crystal, space group, system, method, formation energy [eV]
TiAsS, Immm, "neutral Ti vacancy, Ti-rich", ML-DFT-r2SCAN, 5.32